non-crystalline indium-arsenic-antimony (47 at.% In, 34 at.% As and 19 at.% Sb) by ML-r2SCAN+rVV10 (remark: a learned potential made the glass) => E-modulus 44 GPa
amorphous AlSiYBOxNy (Al:Si:Y:B = 56:22:18:4, O:N = 56:44) by ML-r2SCAN+rVV10 (remark: a learned potential made the glass) => E-modulus 155 GPa
amorphous H60Al40 oxide by ML-r2SCAN+rVV10 (remark: a learned potential made the glass) => E-modulus 92 GPa
amorphous Si56Nb29Mg10B5 oxide by ML-r2SCAN+rVV10 (remark: a learned potential made the glass) => E-modulus 62 GPa
non-crystalline germanium-arsenic-antimony-selenium (24 at.% Ge, 22 at.% As, 12 at.% Sb and 42 at.% Se) by ML-r2SCAN+rVV10 (remark: a learned potential made the glass) => E-modulus 25 GPa
non-crystalline Si$_{0.915}$N$_{0.085}$:H (41 at.% H, ρ = 1.817 g/cm³) by ML-r2SCAN+rVV10 (remark: a learned potential made the glass) => E-modulus 51 GPa
non-crystalline aluminum-nitrogen-oxygen-fluorine (26 at.% Al, 26 at.% N, 8 at.% O and 40 at.% F, ρ = 2.335 g/cm³) by ML-r2SCAN+rVV10 (remark: a learned potential made the glass) => E-modulus 186 GPa
amorphous Si84Li16 oxide by ML-r2SCAN+rVV10 (remark: a learned potential made the glass) => E-modulus 67 GPa
non-crystalline Pb-Zr-O (cation ratio Pb:Zr = 74:26) by ML-r2SCAN+rVV10 (remark: a learned potential made the glass) => E-modulus 40 GPa
non-crystalline silicon-tellurium-selenium-sulfur (15 at.% Si, 15 at.% Te, 10 at.% Se and 60 at.% S) by ML-r2SCAN+rVV10 (remark: a learned potential made the glass) => E-modulus 13 GPa
non-crystalline germanium-arsenic-tellurium (43 at.% Ge, 23 at.% As and 34 at.% Te) by ML-r2SCAN+rVV10 (remark: a learned potential made the glass) => E-modulus 33 GPa
non-crystalline Zn-Zr-Ti-O (cation ratio Zn:Zr:Ti = 48:45:7) by ML-r2SCAN+rVV10 (remark: a learned potential made the glass) => E-modulus 116 GPa